These calculated values have been blurred a little, so none is exact

The C_N-C_N complex in cubic BN was studied in approximate HSE06, where its binding energy (positive if they attract) (between neutral defects) equals 0.79 eV.
Within approximate HSE06, a complex of Mg substituting for Zn and Ag occupying one Zn site at nearest-neighbour separation in wurtzite ZnO is found to have a complex binding energy, Ag_Zn(0) + Mg_Zn(0) → Ag_Zn–Mg_Zn(0) of -0.45 eV.
Within approximate HSE06, the Al_Si-V_O complex in ZrSiO4 [I41/amd] is found to have a complex binding energy for total charge 0 of 1.16 eV.
Within approximate HSE06, one Ca atom in place of a host Hf atom and Ti occupying one Hf site on neighbouring sites in monoclinic HfO2 [P21/c] (remark: the host may rearrange around Ca_Hf–Ti_Hf(+2); the host may rearrange around Ca_Hf(0)) is found to have an equilibrium binding energy at the host's own trapped hole's level of 0.37 eV.